Machine-learning estimates for real and hypothetical materials

When Ni(111) on top of Y2O3(110) (bixbyite type) is calculated with ML-r2SCAN+rVV10 with HSE06 band edges, the electron barrier is 2.5 eV.

When LiZn4GaHgAu (Amm2) is calculated with ML-r2SCAN+rVV10, the energy of formation is -0.1 eV/atom.